Machine-learning estimates, not calculations

With estimated r2SCAN+rVV10, we obtain for L12 ThRh3 (111) grown on loellingite FeAs2 (010) (remark: this method failed a lab check: work of separation) a work of separation of 3.37 J/m².
With estimated r2SCAN+rVV10, we obtain for cubic YB6 (110) grown on hexagonal Hf5Ge3 (10-10) a work of separation of 4.71 J/m².
With estimated r2SCAN+rVV10, we obtain for La(001) on MoSi-ended Mo3Si(001) (A15 structure) (remark: this method has passed no lab check, and failed one on pairs that react) a work of separation of 2.93 J/m².
Calculations on monoclinic HfSe3 (10-1) grown on rhombohedral GeTe (11-20) with estimated r2SCAN+rVV10 yield a work of separation of 0.37 J/m².
With estimated r2SCAN+rVV10, we obtain for the interface between Li (110) and GaPO4 (01−12) (remark: this method failed a lab check: a work of adhesion's change between two substrates) a work of separation of 2.36 J/m².
Calculations on cubic LaSb (100) grown on hexagonal Re (0001) with estimated r2SCAN+rVV10 yield a work of separation of 2.39 J/m².
Calculations on Pbcn Rh2O3(001) on F-43m SiC(110) with estimated r2SCAN+rVV10 yield a work of separation of 4.27 J/m².
With estimated r2SCAN+rVV10, we obtain for tetragonal Y2Ge2O7 (001) grown on orthorhombic InOF (011) a work of separation of 1.74 J/m².
Calculations on cubic LuPd (110) grown on fluorite ThO2 (111) with estimated r2SCAN+rVV10 (remark: this method failed a lab check: work of separation) yield a work of separation of 1.48 J/m².
With estimated r2SCAN+rVV10, we obtain for orthorhombic ZrSi (010) grown on tetragonal HgI2 (001) (remark: this method failed a lab check: work of separation) a work of separation of 0.48 J/m².
Calculations on tetragonal PtS (112) grown on cubic LiCl (100) with estimated r2SCAN+rVV10 yield a work of separation of 0.45 J/m².
With estimated r2SCAN+rVV10, we obtain for trigonal CaMg2Bi2 (10-11) grown on trigonal SrMg2Sb2 (10-11) a work of separation of 1.01 J/m².
Calculations on hexagonal AuSn (0001) grown on rhombohedral RbLaO2 (0001) with estimated r2SCAN+rVV10 (remark: this method failed a lab check: work of separation) yield a work of separation of 0.69 J/m².
Calculations on cubic Fe4N (100) grown on tetragonal CuAl2 (211) with estimated r2SCAN+rVV10 yield a work of separation of 3.87 J/m².
Calculations on WC-type MoP (0001) grown on rhombohedral YI3 (0001) with estimated r2SCAN+rVV10 (remark: this method failed a lab check: work of separation) yield a work of separation of 0.73 J/m².
With estimated r2SCAN+rVV10, we obtain for sulvanite-type Cu3VSe4 (100) grown on cubic CuCl (100) a work of separation of 0.82 J/m².
Calculations on tetragonal MoO2 (001) grown on trigonal ZrTe2 (0001) with estimated r2SCAN+rVV10 yield a work of separation of 0.8 J/m².
With estimated r2SCAN+rVV10, we obtain for rhombohedral MgAl2Se4 (0001) grown on cubic GaP (111)B a work of separation of 0.31 J/m².
Calculations on cubic C (110) grown on half-Heusler TmNiSb (110) with estimated r2SCAN+rVV10 yield a work of separation of 3.12 J/m².
Calculations on cubic TmMg (110) grown on cubic MgPd (110) with estimated r2SCAN+rVV10 yield a work of separation of 2.46 J/m².
Calculations on HfO2 (011) [Pbca] grown on monoclinic HfS3 (001) with estimated r2SCAN+rVV10 yield a work of separation of 0.44 J/m².
Calculations on R-3m LiRhO2(0001) on R-3m CsICl2(01-12) with estimated r2SCAN+rVV10 yield a work of separation of 0.43 J/m².
Calculations on P42/mnm RuO2(110) on P21/m MoTe2(001) with estimated r2SCAN+rVV10 yield a work of separation of 0.68 J/m².
Calculations on cubic La (100) grown on C15 NdPt2 (110) with estimated r2SCAN+rVV10 yield a work of separation of 3.19 J/m².
With estimated r2SCAN+rVV10, we obtain for fcc Rh (111) grown on rhombohedral La4Ti3O12 (0001) (remark: this method failed a lab check: work of separation) a work of separation of 1.43 J/m².
With estimated r2SCAN+rVV10, we obtain for tetragonal Pd4Se (001) grown on rhombohedral NaNO3 (10-11) (remark: this method failed a lab check: work of separation) a work of separation of 0.66 J/m².
With estimated r2SCAN+rVV10, we obtain for cubic ZrMo2 (110) grown on cubic Ba3SnO (110) a work of separation of 1.63 J/m².
With estimated r2SCAN+rVV10, we obtain for orthorhombic FeSe2 (101) grown on monoclinic Al2O3 (100) a work of separation of 0.36 J/m².
Calculations on the interface between Sn (100) and Ti2N (101) with estimated r2SCAN+rVV10 (remark: this method has passed no lab check, and failed one on pairs that react) yield a work of separation of 2.51 J/m².
With estimated r2SCAN+rVV10, we obtain for cubic FeRh (110) grown on trigonal Li2CeP2 (0001) (remark: this method failed a lab check: work of separation) a work of separation of 1.58 J/m².
With estimated r2SCAN+rVV10, we obtain for trigonal ZrS2 (0001) grown on tetragonal BaSe3 (100) a work of separation of 0.24 J/m².
Calculations on the interface between Sr (111) and MoO2 (−101) with estimated r2SCAN+rVV10 (remark: this method has passed no lab check, and failed one on pairs that react) yield a work of separation of 2.39 J/m².